ML-DFT-r2SCAN gives a (10-12)-oriented surface of VNb2C2 (No. 164) a surface energy per unit area of 2.24 J/m².

an ML model of a dielectric-dependent hybrid + spin-orbit coupling predicts that the junction between LaSc0.25Al0.75O3 and Pb0.5Ca0.5HfO3 grown on Sr0.5Pb0.5SnO3(001) (remark: this method failed a lab check) has a conduction band offset ΔEc (positive if lower in LaAl0.75Sc0.25O3) of -0.55 eV.

ML-r²SCAN+U gives NiPdF4 (Pmn21) an estimated energy band gap of 1.76 eV.

ML-DD-r²SCANH gives Ca2ZrO4 (I-42d) an estimated energy band gap of 6.69 eV.

ML-r²SCAN+rVV10 predicts that MnSb2F12 (No. 2) (temperature: 300 K) has an isotopically pure lattice thermal conductivity of 1.28 W/m·K.

ML-DFT-r2SCAN gives amorphous Mg52S48 oxide (remark: a learned potential made the glass) an estimated bandgap with tail states of 4.27 eV.

ML-DFT-r2SCAN predicts that a neutral V_N center in Ta2CrN (No. 129) (nitrogen chemical potential at its upper limit) has a ΔEf of 3.11 eV.

ML-r²SCAN+rVV10 predicts that non-crystalline Se86Zr14 (remark: a learned potential made the glass) has a Young's modulus of 17.1 GPa.

ML-DFT-r2SCAN predicts that an isolated Al solute atom in iridium (Ir) (No. 225) has a heat of solution with respect to the pure elemental solute of -1.69 eV.

ML-DFT-r2SCAN gives the (011) surface of Y6Ni8Hg (Pmmm) a vacuum work function of 3.21 eV.

ML-DFT-r2SCAN predicts that non-crystalline TiO2-Ta2O5-TeO2 (molar ratio 65.5:13:21.5) (remark: a learned potential made the glass) has a static relative permittivity of 24.9.

ML-r²SCAN+rVV10 gives Na(110) deposited on scheelite-structured PbWO4(001) (remark: this method failed a lab check) an interfacial work of separation of 0.72 J/m².

ML-DFT-r2SCAN predicts that a (1 1 1)-oriented surface of Zr2Si3 (No. 69) has a vacuum work function of 4.18 eV.

ML-r²SCAN+rVV10 predicts that cubic GeTe(100) deposited on orthorhombic Zn2SnO4(010) [spinel (110)] (remark: this method failed a lab check) has an interfacial work of separation of 1.51 J/m².

ML-r²SCAN+rVV10 gives ordered Mg0.4Cd0.3Hg0.3Te0.2S0.8 (No. 2) a κL (avg., isotopically pure, 300 K, r2SCAN-BTE) of 1.01 W/m·K.

ML-DFT-HSE06 gives rubidium cyanamide (Rb2CN2) (No. 12) an estimated energy band gap of 4.18 eV.